These calculated values have been blurred a little, so none is exact

Compound & Space group & Case & Theory & Remark & Result \\
\hline
2H-tungsten(IV) selenide & - & complex formed by a niobium-on-tungsten substitution and a nitrogen-on-selenium substitution & approximate HSE & - & pair binding energy (positive means attraction) for N$_{Se}^{0}$ + Nb$_{W}^{1-}$ + h⁺ -> (N$_{Se}$-Nb$_{W}$)$^{0}$ 0.52 eV \\
GaN (gallium(III) nitride) & - & complex formed by a fluorine-on-nitrogen substitution and an aluminum-on-gallium substitution & approximate HSE & - & pair binding energy (positive means attraction) for Al$_{Ga}^{0}$ + F$_{N}^{0}$ -> (Al$_{Ga}$-F$_{N}$)$^{0}$ 0.14 eV \\
HfZrO$_{4}$ (hafnium zirconate) & Pc & complex formed by a vacancy on the oxygen sublattice and a scandium-on-hafnium substitution, an ordered alloy & approximate HSE & - & pair binding energy (positive means attraction) for Sc$_{Hf}^{1-}$ + V$_{O}^{1+}$ -> (Sc$_{Hf}$-V$_{O}$)$^{0}$ 0.6 eV \\
ZnSe (zinc(II) selenide) & - & complex formed by the hydrogen interstitial and a vacancy on the zinc sublattice & approximate HSE & the host may rearrange around v_Zn–H_i(+1) & pair binding energy (positive means attraction) for V$_{Zn}^{0}$ + H$_{i}^{1+}$ -> (V$_{Zn}$-H$_{i}$)$^{1+}$ 1.4 eV \\
quartz-type germanium oxide & - & complex formed by the hydrogen interstitial and the hydrogen interstitial & approximate HSE & - & pair binding energy (positive means attraction) for Fermi level in the middle of the gap -0.73 eV \\
beta-Si3N4 & P63/m & Ge on Si's site next to Mg on Si's site & approximate HSE & Ge_Si–Mg_Si(-2) is lower with its parts further apart & pair binding energy (positive means attraction) for Ge$_{Si}^{0}$ + Mg$_{Si}^{2-}$ -> (Ge$_{Si}$-Mg$_{Si}$)$^{2-}$ 0.01 eV \\
cubic yttrium(III) oxide & Ia$\bar{3}$ & complex formed by a calcium-on-yttrium substitution and a calcium-on-yttrium substitution & approximate HSE & - & pair binding energy (positive means attraction) for neutral pair from neutral constituents 0.57 eV \\
wurtzite AlN & P63mc & Ca on Al's site next to Si on Al's site & approximate HSE & - & pair binding energy (positive means attraction) for Ca$_{Al}^{1-}$ + Si$_{Al}^{1+}$ -> (Ca$_{Al}$-Si$_{Al}$)$^{0}$ 0.83 eV \\
monoclinic zirconium oxide & P2$_{1}$/c & complex formed by the hydrogen interstitial and a nitrogen-on-oxygen substitution & approximate HSE & - & pair binding energy (positive means attraction) for N$_{O}^{1+}$ + H$_{i}^{1+}$ -> (N$_{O}$-H$_{i}$)$^{2+}$ 0.95 eV \\
cubic indium sesquioxide & - & complex formed by a magnesium-on-indium substitution and a fluorine-on-oxygen substitution & approximate HSE & - & pair binding energy (positive means attraction) for F$_{O}^{1+}$ + Mg$_{In}^{0}$ -> (F$_{O}$-Mg$_{In}$)$^{1+}$ 0.09 eV \\
CuAu-type InGaAs$_{2}$ & - & complex formed by a vacancy on the gallium sublattice and a sulfur-on-arsenic substitution, an ordered alloy & approximate HSE & v_Ga can rearrange into a lower defect & pair binding energy (positive means attraction) for S$_{As}^{1+}$ + V$_{Ga}^{2-}$ -> (S$_{As}$-V$_{Ga}$)$^{1-}$ 1.51 eV \\
ZnO (zinc(II) oxide) & - & complex formed by a vacancy on the oxygen sublattice and a chlorine-on-oxygen substitution & approximate HSE & - & pair binding energy (positive means attraction) for Cl$_{O}^{1+}$ + V$_{O}^{2+}$ -> (Cl$_{O}$-V$_{O}$)$^{3+}$ -0.29 eV \\
2H-molybdenum(IV) sulfide & P6$_{3}$/mmc & complex formed by a vacancy on the sulfur sublattice and a tungsten-on-molybdenum substitution & approximate HSE & - & pair binding energy (positive means attraction) for W$_{Mo}^{0}$ + V$_{S}^{0}$ -> (W$_{Mo}$-V$_{S}$)$^{0}$ -0.22 eV \\
HfO$_{2}$ (hafnium dioxide) & Pca2$_{1}$ & complex formed by a tantalum-on-hafnium substitution and a strontium-on-hafnium substitution & approximate HSE & Sr_Hf–Ta_Hf(-7) may not be converged; some electrons of Sr_Hf–Ta_Hf(-7) may be the host's own; some electrons of Ta_Hf(-5) may be the host's own; Ta_Hf(-5) may not be converged & pair binding energy (positive means attraction) for Sr$_{Hf}^{2-}$ + Ta$_{Hf}^{5-}$ -> (Sr$_{Hf}$-Ta$_{Hf}$)$^{7-}$ -1.44 eV \\
4H-carborundum & P6$_{3}$mc & complex formed by the nitrogen interstitial and an arsenic-on-silicon substitution & approximate HSE & N_i can rearrange into a lower defect & pair binding energy (positive means attraction) for As$_{Si}^{1+}$ + N$_{i}^{1-}$ -> (As$_{Si}$-N$_{i}$)$^{0}$ 0.52 eV \\
α-quartz silicon dioxide & - & complex formed by a gallium-on-silicon substitution and an aluminum-on-silicon substitution & approximate HSE & the host may rearrange around Al_Si–Ga_Si(+1) & pair binding energy (positive means attraction) for Al$_{Si}^{1+}$ + Ga$_{Si}^{0}$ -> (Al$_{Si}$-Ga$_{Si}$)$^{1+}$ 0.72 eV \\